Estimates, from a fitted model

Columns: ML-estimated bulk modulus B [GPa]; ML-estimated thermal conductivity κ [W/(m K)]; ML-estimated hardness [GPa]; ML-estimated mean atomic volume [Å³]; ML-estimated enthalpy of formation [eV per atom]
W0.79Re0.21 | 340 44.9 7.6 15.5 -0.01
EuAlS3 | 63 1.78 3.3 21 -1.8
Na8TaNb7O24 | 120 2.11 5.6 12.1 -2.7
ZnCaO2 (R-3m) | 120 5.6 5.4 12.5 -2.5
Bi3OBr | 44 0.62 1.0 27 -0.58
Te4S9 | 15 1.59 0.9 26 -0.01
GaAlF6 | 34 7.7 4.9 11.3 -3.5
Sn0.98In0.02Te | 37 3.41 0.51 32 -0.30
WBGa | 250 25.2 13 11.9 -0.22
Y2TiB2Ir5 | 240 12.3 12 14.6 -0.8
SbSnSe3 | 37 0.82 1.1 27 -0.35
YbSi2Pt2 | 160 20.6 6.8 16.8 -1.0
Rb4MgW3O12 | 40 1.41 3.8 17.5 -2.4
HfZrSnC | 160 27.5 4.1 17.2 -0.9
Mg5Pb3 | 38 4.91 1.5 26 -0.14
K3YCr3AgO8 | 120 2.04 7.4 13.1 -2.3
Pb0.08Hg0.92S | 44 0.55 0.78 24 -0.26
Ba2CuMoO6 | 110 2.31 7.5 13.3 -2.4
EuZnCoO4 | 160 4.85 9 11.6 -2.2
RbNiH3 | 28 15.1 1.9 13.0 -0.19
Nd2SiO5 | 110 2.76 7.1 14.0 -3.7
CaMn0.64Al0.36O3 (Pnma) | 170 2.75 10 10.7 -2.8
Sn(FeB)2 | 160 12.6 7.9 10.8 -0.17
Fe3P0.55S0.45 (I-4) | 150 3.74 6.8 11.9 -0.29
CaHo2B4O10 (P2_1/c) | 150 3.00 11 10.3 -3.3
CuH24Cl2O12 | 23 2.27 1.3 8.8 -1.0
YDyO3 | 150 3.72 7.7 14.4 -3.9
LaV7O19 (P321) | 63 1.72 5.2 13.5 -2.5
BPbBrO2 | 41 1.06 2.0 17.7 -1.8
InClO | 37 6.3 2.1 19.0 -1.7
Pb12Au7 (Pbam) | 60 20.3 1.3 25 -0.06
Sr3Sm2Cl2O5 (I4/mmm) | 75 1.91 3.6 18.8 -3.4